Properties predicted by machine learning for real and hypothetical materials (not first-principles results):

formula & symmetry & functional & result \\
\hline
CaSiO3 & P-3m1 & ML-r2SCAN+rVV10, quasi-harmonic to first order & mean linear thermal expansion coefficient at 300 K from r2SCAN 8.8 ppm/°C \\
tetragonal Mg$_{2}$O$_{4}$Sn & I$\bar{4}$2d & ML-r2SCAN, quasi-harmonic to first order & mean linear thermal expansion coefficient at 300 K from r2SCAN 2.0 ppm/°C \\
rhombohedral Al$_{3}$MnNi$_{4}$ & R$\bar{3}$m & ML-r2SCAN, quasi-harmonic to first order & mean linear thermal expansion coefficient at 300 K from r2SCAN 11.4 ppm/°C \\
trigonal Al$_{2}$MgPt$_{2}$Sr & P$\bar{3}$m1 & ML-r2SCAN, quasi-harmonic to first order & mean linear thermal expansion coefficient at 300 K from r2SCAN 12.6 ppm/°C \\
cubic Ag$_{7}$Ru$_{3}$ & Im$\bar{3}$m & ML-DFT (r2SCAN) & α$_{V}$/3 at 300 K 15.7 ppm/°C \\
tetragonal Al$_{2}$GeY$_{5}$ & I4/mcm & ML-r2SCAN, quasi-harmonic to first order & mean linear thermal expansion coefficient at 300 K from r2SCAN 11.8 ppm/°C \\
cubic Au$_{5}$Pd$_{3}$ & P4$_{1}$32 & ML-r2SCAN, quasi-harmonic to first order & mean linear thermal expansion coefficient at 300 K from r2SCAN 14.6 ppm/°C \\
monoclinic Ga$_{4}$Si$_{2}$Y$_{3}$ & C2/m & ML-r2SCAN, quasi-harmonic to first order & mean linear thermal expansion coefficient at 300 K from r2SCAN 11.5 ppm/°C \\
Ca3Ga6Ni5Pt10 & Immm & ML-r2SCAN, quasi-harmonic to first order & mean linear thermal expansion coefficient at 300 K from r2SCAN 11.4 ppm/°C \\
InGaAl2O6 & C2/c & ML-r2SCAN, quasi-harmonic to first order & mean linear thermal expansion coefficient at 300 K from r2SCAN 4.9 ppm/°C \\
rhombohedral Cu$_{2}$GaLa & R$\bar{3}$m & ML-r2SCAN, quasi-harmonic to first order & mean linear thermal expansion coefficient at 300 K from r2SCAN 14.2 ppm/°C \\
Cu2Ag4PAuSe6 & P21 & ML-DFT (r2SCAN) & α$_{V}$/3 at 300 K 15.4 ppm/°C \\
cubic AuInMgPt & F$\bar{4}$3m & ML-DFT (r2SCAN) & α$_{V}$/3 at 300 K 18.7 ppm/°C \\
tetragonal Ge$_{2}$IrRhSr & I$\bar{4}$m2 & ML-r2SCAN, quasi-harmonic to first order & mean linear thermal expansion coefficient at 300 K from r2SCAN 10.3 ppm/°C \\
monoclinic As$_{6}$Be$_{5}$Sr$_{3}$Zn & Cm & ML-DFT (r2SCAN) & α$_{V}$/3 at 300 K 12.7 ppm/°C \\
rhombohedral GeO$_{6}$RaTe & R3 & ML-r2SCAN, quasi-harmonic to first order & mean linear thermal expansion coefficient at 300 K from r2SCAN 5.9 ppm/°C \\